{"formula": "crystalline MoN on amorphous HfSiO4 with 4.5 O/nm² between them", "xc": "ML-r²SCAN", "remark": "a learned potential made the glass", "work of adhesion Wad for rigid separation [J/m²]": 2.18}
{"formula": "crystalline MnZrC2/ZrO2 gate stack", "xc": "ML-r²SCAN", "remark": "a learned potential made the glass", "work of adhesion Wad for rigid separation [J/m²]": 2.05}
{"formula": "crystalline HfReCd2 on amorphous HfO2", "xc": "ML-r²SCAN", "remark": "a learned potential made the glass", "work of adhesion Wad for rigid separation [J/m²]": 2.20}
{"formula": "CuAl on amorphous ZrO2", "xc": "ML-r²SCAN", "remark": "a learned potential made the glass", "work of adhesion Wad for rigid separation [J/m²]": 1.94}
{"formula": "BaTa/HfO2 gate stack", "xc": "ML-r²SCAN", "remark": "a learned potential made the glass", "work of adhesion Wad for rigid separation [J/m²]": 2.33}
{"formula": "crystalline Rh3Ti/HfO2 gate stack", "xc": "ML-r²SCAN", "remark": "a learned potential made the glass", "work of adhesion Wad for rigid separation [J/m²]": 2.76}
{"formula": "In3Sc/ZrO2 gate stack", "xc": "ML-r²SCAN", "remark": "a learned potential made the glass", "work of adhesion Wad for rigid separation [J/m²]": 1.76}
{"formula": "BaSr/SiO2 gate stack", "xc": "ML-r²SCAN", "remark": "a learned potential made the glass", "work of adhesion Wad for rigid separation [J/m²]": 3.10}
{"formula": "crystalline W3MoN4 on amorphous HfO2", "xc": "ML-r²SCAN", "remark": "a learned potential made the glass", "work of adhesion Wad for rigid separation [J/m²]": 1.74}
{"formula": "Mo3Co on amorphous Al2O3 with 7 O/nm² between them", "xc": "ML-r²SCAN", "remark": "a learned potential made the glass", "work of adhesion Wad for rigid separation [J/m²]": 1.81}
{"formula": "Y3Co/HfO2 gate stack", "xc": "ML-r²SCAN", "remark": "a learned potential made the glass", "work of adhesion Wad for rigid separation [J/m²]": 3.59}
{"formula": "crystalline WTi on amorphous Al2O3 with 4.5 O/nm² between them", "xc": "ML-r²SCAN", "remark": "a learned potential made the glass", "work of adhesion Wad for rigid separation [J/m²]": 2.65}
{"formula": "Co3Ir/SiO2 gate stack", "xc": "ML-r²SCAN", "remark": "a learned potential made the glass", "work of adhesion Wad for rigid separation [J/m²]": 0.99}
{"formula": "BePd/ZrO2 gate stack", "xc": "ML-r²SCAN", "remark": "a learned potential made the glass", "work of adhesion Wad for rigid separation [J/m²]": 2.29}
{"formula": "crystalline Ta3CoC4/Al2O3 gate stack, with 4.5 O/nm² at the interface", "xc": "ML-r²SCAN", "remark": "a learned potential made the glass", "work of adhesion Wad for rigid separation [J/m²]": 2.30}
{"formula": "crystalline Mo3ScN4/ZrO2 gate stack", "xc": "ML-r²SCAN", "remark": "a learned potential made the glass", "work of adhesion Wad for rigid separation [J/m²]": 2.30}
{"formula": "crystalline Ir3Ru/ZrO2 gate stack", "xc": "ML-r²SCAN", "remark": "a learned potential made the glass", "work of adhesion Wad for rigid separation [J/m²]": 1.55}
{"formula": "Lu3Ca/HfO2 gate stack", "xc": "ML-r²SCAN", "remark": "a learned potential made the glass", "work of adhesion Wad for rigid separation [J/m²]": 3.67}
{"formula": "crystalline HfTiC2/ZrO2 gate stack, with 4.5 O/nm² at the interface", "xc": "ML-r²SCAN", "remark": "a learned potential made the glass", "work of adhesion Wad for rigid separation [J/m²]": 4.36}
{"formula": "CaRu/ZrO2 gate stack, with 2 O/nm² at the interface", "xc": "ML-r²SCAN", "remark": "a learned potential made the glass", "work of adhesion Wad for rigid separation [J/m²]": 3.22}
{"formula": "TaSi/SiO2 gate stack", "xc": "ML-r²SCAN", "remark": "a learned potential made the glass", "work of adhesion Wad for rigid separation [J/m²]": 0.70}
{"formula": "RhSi/HfSiO4 gate stack", "xc": "ML-r²SCAN", "remark": "a learned potential made the glass", "work of adhesion Wad for rigid separation [J/m²]": 0.76}
{"formula": "largely disordered AlV on amorphous HfO2", "xc": "ML-r²SCAN", "remark": "a learned potential made the glass", "work of adhesion Wad for rigid separation [J/m²]": 2.50}
{"formula": "largely disordered Al3Ir/Al2O3 gate stack, with 4.5 O/nm² at the interface", "xc": "ML-r²SCAN", "remark": "a learned potential made the glass", "work of adhesion Wad for rigid separation [J/m²]": 2.92}
{"formula": "CoPd/ZrO2 gate stack", "xc": "ML-r²SCAN", "remark": "a learned potential made the glass", "work of adhesion Wad for rigid separation [J/m²]": 1.35}
{"formula": "Ca3La on amorphous ZrO2", "xc": "ML-r²SCAN", "remark": "a learned potential made the glass", "work of adhesion Wad for rigid separation [J/m²]": 3.73}
{"formula": "Sb3Hf on amorphous Al2O3", "xc": "ML-r²SCAN", "remark": "a learned potential made the glass", "work of adhesion Wad for rigid separation [J/m²]": 0.57}
{"formula": "crystalline TaZr/Al2O3 gate stack, with 2 O/nm² at the interface", "xc": "ML-r²SCAN", "remark": "a learned potential made the glass", "work of adhesion Wad for rigid separation [J/m²]": 3.20}
{"formula": "Pt3Tl/ZrO2 gate stack", "xc": "ML-r²SCAN", "remark": "a learned potential made the glass", "work of adhesion Wad for rigid separation [J/m²]": 0.80}
{"formula": "crystalline Hf3V/ZrO2 gate stack", "xc": "ML-r²SCAN", "remark": "a learned potential made the glass", "work of adhesion Wad for rigid separation [J/m²]": 4.74}
{"formula": "Ta3Sn on amorphous ZrO2", "xc": "ML-r²SCAN", "remark": "a learned potential made the glass", "work of adhesion Wad for rigid separation [J/m²]": 1.44}
{"formula": "HfSc on amorphous HfO2", "xc": "ML-r²SCAN", "remark": "a learned potential made the glass", "work of adhesion Wad for rigid separation [J/m²]": 4.04}